Estimates from a network trained on simulations

S3Sn2(0001) in R-3m, #166; ML-r2SCAN meta-GGA; work function: 5.3 eV